Estimated by a model fitted to DFT

Compound, Theory, Remark, Interfacial work of separation [J m-2]
ScSi(010)/GaP(110) interface, estimated r2SCAN+rVV10, this method failed a lab check: work of separation, 1.6
TaO2(100)/Sr4As2O(001) interface, estimated r2SCAN+rVV10, this method failed a lab check: work of separation, 1.1
Fm-3m Au(110) on P3221 SiO2(10-11), estimated r2SCAN+rVV10, this method failed a lab check: work of separation, 1.5
Pm-3m YAg(100) on Fm-3m Ag(111), estimated r2SCAN+rVV10, -, 2.4
TaSi2(0001)/Sn(110) interface, estimated r2SCAN+rVV10, -, 2.1
Pm-3m TiIr3(110) on Fdd2 Sr3P4(010), estimated r2SCAN+rVV10, this method failed a lab check: work of separation, 3.2
CuS2(100)/ScGe(010) interface, estimated r2SCAN+rVV10, -, 2.1
Pm-3n W(111) on Pnma MoGe2(001), estimated r2SCAN+rVV10, -, 5.6
Ir4Si5(001)/FeP2(101) interface, estimated r2SCAN+rVV10, this method failed a lab check: work of separation, 2.9
TbMg(100)/Rh2O3(100) interface, estimated r2SCAN+rVV10, this method failed a lab check: work of separation, 5.2
CaZn2As2(0001)/GeS(001) interface, estimated r2SCAN+rVV10, -, 0.4
Ti3Al(20-21)/TaO2(110) interface, estimated r2SCAN+rVV10, -, 3.2
Pm-3m ThRh3(100) on P63/mmc Al5C3N(0001), estimated r2SCAN+rVV10, this method failed a lab check: work of separation, 3.2
FeP2(001)/Ar(110) interface, estimated r2SCAN+rVV10, -, 0.2
Cd2GeAs4(001)/Ba2ZnBi2(010) interface, estimated r2SCAN+rVV10, -, 0.7
cubic C(110)/ZrSe3(001) interface, estimated r2SCAN+rVV10, -, 0.4
Pt2Te3(0001)/WB2(0001) interface, estimated r2SCAN+rVV10, -, 2.1
Mo-terminated A15-structured Mo3Si(110)–Ce(111) interface, estimated r2SCAN+rVV10, "this method has passed no lab check, and failed one on pairs that react", 3.8
Co3O4(110)/InGaP2(100) [zincblende (110)] interface, estimated r2SCAN+rVV10, -, 1.7
Pb(111) on Ti-ended TiB2(0001) (aluminium diboride structure), estimated r2SCAN+rVV10, "this method has passed no lab check, and failed one on pairs that react", 2.9
Mo2B(001)/Rb2HgO2(101) interface, estimated r2SCAN+rVV10, this method failed a lab check: work of separation, 0.5
Pnma ZrGe(010) on Pm-3m RuAl(110), estimated r2SCAN+rVV10, -, 3.7
NdGa2(10-11)/Y2C3(110) interface, estimated r2SCAN+rVV10, -, 2
Ti3AlC2(0001)/TiAl3(001) interface, estimated r2SCAN+rVV10, -, 4.4
Nb2C(100)/trigonal Pr2O3(0001) interface, estimated r2SCAN+rVV10, this method failed a lab check: work of separation, 1.8
I4/mmm Sr2TiO4(110) on Fm-3m ScN(100), estimated r2SCAN+rVV10, -, 0.7
P63/mcm Hf5Si3(10-10) on Cmc21 Sr2Nb2O7(010), estimated r2SCAN+rVV10, this method failed a lab check: work of separation, 2.7
Ta(111)/Mo2C(010) interface, estimated r2SCAN+rVV10, -, 5.7
TaC(100)/In(110) interface, estimated r2SCAN+rVV10, -, 1.1
V2AlC(10-10)/Zr(0001) interface, estimated r2SCAN+rVV10, -, 3
I4/mmm Hf3Te2(001) on Fd-3m ZrMo2(100), estimated r2SCAN+rVV10, -, 2
Ca-terminated orthorhombic perovskite-structured CaSnO3(010)–Cd(0001) interface, estimated r2SCAN+rVV10, this method failed a lab check: a work of adhesion's change between two substrates, 0.7